Machine-learning estimates, not calculations

## ZrO2, +3 state of interstitially diffusing Ta, monoclinic
ML-predicted r2SCAN results
hopping barrier for long-range diffusion: 2.5 eV

## rhombohedral LaAlO3, Br_O-V_O pair
ML-predicted HSE06 results
remark: shallow levels aren't counted
ε(+3/+2) above the valence band maximum: 3.55 eV

## α-Al2O3 [R-3c], single N atom replacing O with P on the Al sublattice as its nearest neighbour
surrogate HSE06 results
binding energy of the -5 complex: -0.94 eV

## HfZrO4 [Pc], W on Hf's site next to a vacancy of O, an ordered alloy
ML-HSE06 results
binding energy (positive if they attract) (Fermi level at the host's own trapped hole's level): -0.09 eV

## polar orthorhombic HfO2, nearest-neighbor pair of P on the Hf site and a Lu_Hf substitution
ML-HSE06 results
remark: shallow levels aren't counted
E(0/-2) − E_VBM: 4.38 eV

## CaF2, +5 state of Sb interstitial, fluorite-type
ML-predicted r2SCAN results
migration barrier: 2.95 eV

## Sc2O3, Hf_Sc bound to a nearest-neighbour Sc vacancy in the -2 charge state, bixbyite
ML-estimated r2SCAN results
migration energy: 3.17 eV

## anatase TiO2, complex of a single H interstitial and an extra Cl atom between lattice sites at nearest-neighbour separation
estimated HSE06 results
binding energy of the complex formed via Cl_i(0) + H_i(+1) → Cl_i–H_i(+1): 0.17 eV

## h-BN [P63/mmc], one Mo atom in place of a host B atom adjacent to N on the B sublattice
ML-predicted HSE06 results
energy released by the reaction Mo_B(+2) + N_B(+1) → Mo_B–N_B(+3): -0.54 eV

## zinc-blende ZnS, Fe_Zn-Hf_Zn pair
ML-predicted HSE06 results
remark: shallow levels aren't counted
ε(+1/0) referenced to the valence band edge: 2.64 eV

## 4H-SiC [P63mc], C on Si's site next to vanadium (V, which isn't a vacancy) on C's site
estimated HSE results
association energy (positive = bound) for neutral defects: 2.1 eV

## wurtzite AlN, Y at an Al site paired with a Cr atom at an interstitial site
estimated HSE06 results
binding energy (positive if they attract) (Fermi level at the valence band's top): 0.2 eV